Values estimated by a neural network for real and hypothetical materials (not first-principles results).

## amorphous Fe₁₈Ir₉Ni₃₀Zr₄₃
ML-r2SCAN results
remark: a learned potential made the glass
formation energy: -0.26 eV/atom

## amorphous Sb₁₃Se₈₁Si₆
ML-r2SCAN+rVV10 results
remark: a learned potential made the glass
formation energy: -0.07 eV/atom

## amorphous Y₀.₅₂B₀.₃₃Si₀.₁₅O₁.₅₇₅
ML-r2SCAN+rVV10 results
remark: a learned potential made the glass
formation energy: -3.36 eV/atom

## amorphous Nb₀.₆₉Si₀.₂₅Y₀.₀₆O₂.₃₁₅
ML-r2SCAN+rVV10 results
remark: a learned potential made the glass
formation energy: -2.92 eV/atom

## amorphous Al51Ta42Fe7 oxide
ML-r2SCAN+rVV10 results
remark: a learned potential made the glass
formation energy: -3.06 eV/atom

## amorphous Ge22Te31Se47
ML-r2SCAN+rVV10 results
remark: a learned potential made the glass
formation energy: -0.08 eV/atom

## 63.9TiO₂·30.6La₂O₃·5.4Nb₂O₅ glass
ML-r2SCAN+rVV10 results
remark: a learned potential made the glass
formation energy: -3.55 eV/atom

## amorphous B₄₆Fe₄₄Ta₁₀
ML-r2SCAN results
remark: a learned potential made the glass
formation energy: -0.08 eV/atom

## amorphous B₀.₇₁Ta₀.₂₉O₁.₇₉
ML-r2SCAN+rVV10 results
remark: a learned potential made the glass
formation energy: -2.67 eV/atom

## amorphous Fe55B29Zr16
ML-r2SCAN results
remark: a learned potential made the glass
formation energy: -0.10 eV/atom

## amorphous In64Al17Zn12Ge7 oxide
ML-r2SCAN+rVV10 results
remark: a learned potential made the glass
formation energy: -2.00 eV/atom

## amorphous Pb₀.₆₈Y₀.₃₂O₁.₁₆
ML-r2SCAN+rVV10 results
remark: a learned potential made the glass
formation energy: -2.07 eV/atom

## amorphous B₀.₃₅Si₀.₃₄Mg₀.₃₁O₁.₅₁₅
ML-r2SCAN+rVV10 results
remark: a learned potential made the glass
formation energy: -2.82 eV/atom

## amorphous Co41Fe50Ta9
ML-r2SCAN results
remark: a learned potential made the glass
formation energy: 0.08 eV/atom

## amorphous Si₀.₅₄Sr₀.₂₁Al₀.₁₃Zr₀.₁₂O₁.₇₂₅
ML-r2SCAN+rVV10 results
remark: a learned potential made the glass
formation energy: -3.19 eV/atom

## amorphous Bi₀.₈₃Pb₀.₁₇O₁.₄₁₅
ML-r2SCAN+rVV10 results
remark: a learned potential made the glass
formation energy: -1.24 eV/atom

## amorphous Si₀.₈₃P₀.₁₁Y₀.₀₆O₂.₀₂₅
ML-r2SCAN+rVV10 results
remark: a learned potential made the glass
formation energy: -2.93 eV/atom

## amorphous SiAlPOxNy (Si:Al:P = 65:30:5, O:N = 67:33)
ML-r2SCAN+rVV10 results
remark: a learned potential made the glass
formation energy: -2.30 eV/atom

## amorphous ZrScOxNy (Zr:Sc = 63:37, O:N = 57:43)
ML-r2SCAN+rVV10 results
remark: a learned potential made the glass
formation energy: -2.81 eV/atom

## amorphous Ni₇₃P₂₇
ML-r2SCAN results
remark: a learned potential made the glass
formation energy: -0.38 eV/atom

## amorphous La65Hf35 oxide
ML-r2SCAN+rVV10 results
remark: a learned potential made the glass
formation energy: -3.74 eV/atom

## amorphous LaZrOxNy (La:Zr = 51:49, O:N = 69:31)
ML-r2SCAN+rVV10 results
remark: a learned potential made the glass
formation energy: -3.03 eV/atom

## amorphous As₂₀Ge₂₉S₆Se₄₅
ML-r2SCAN+rVV10 results
remark: a learned potential made the glass
formation energy: -0.12 eV/atom

## amorphous Ge₃₉S₃₅Te₂₆
ML-r2SCAN+rVV10 results
remark: a learned potential made the glass
formation energy: -0.11 eV/atom